ML-r2SCAN+rVV10 with HSE06 band edges predicts that a Ta (110) contact to 1L-TiS3 (remark: this method failed a lab check) has an electron barrier of -0.05 eV.
ML-r2SCAN+rVV10 with HSE06 band edges gives monolayer ZrNCl on Cu(110) (remark: this method failed a lab check) an electron barrier of 0.05 eV.